Surrogate-model predictions

[surrogate r2SCAN+rVV10] La (001) deposited on PbO (001) (remark: this method failed a lab check: a work of adhesion's change between two substrates): ideal work of separation (W_sep) = 0.7 J m-2
[surrogate r2SCAN+rVV10] Fm-3m Ag (110) on top of Pm-3m NdCd (110): separation work = 2 J m-2
[surrogate r2SCAN+rVV10] P-1 HfZrO4 (001) [baddeleyite (001)] on top of Cmcm InBr (010): separation work = 0.4 J m-2
[surrogate r2SCAN+rVV10] Pnma ZrGe (010) on top of Fm-3m LaH2 (111): separation work = 2 J m-2
[surrogate r2SCAN+rVV10] I4/mmm BaO2(001) on P63/mmc Zr2N2S(0001): separation work = 0.8 J m-2
[surrogate r2SCAN+rVV10] C2/m Pt3Si (110) on top of C2/m NbTe2 (20-1): separation work = 1.3 J m-2
[surrogate r2SCAN+rVV10] Ba (110) deposited on SrO (001) (remark: this method failed a lab check: a work of adhesion's change between two substrates): ideal work of separation (W_sep) = 0.4 J m-2
[surrogate r2SCAN+rVV10] P2/c MgWO4 (110) on top of P2/c ScTaO4 (110): separation work = 1.7 J m-2
[surrogate r2SCAN+rVV10] P63/mmc Mg(0001) on P63/mmc Be(10-10): separation work = 1.9 J m-2
[surrogate r2SCAN+rVV10] P-6m2 TaN (10-10) on top of F-43m Li2AgSb (100) (remark: this method failed a lab check: work of separation): separation work = 1.4 J m-2
[surrogate r2SCAN+rVV10] Nb (110) deposited on KCl (001) (remark: this method failed a lab check: a work of adhesion's change between two substrates): ideal work of separation (W_sep) = 0.4 J m-2
[surrogate r2SCAN+rVV10] Pnnm In4Se3 (010) on top of Pm-3m KTaO3 (100): separation work = 0.3 J m-2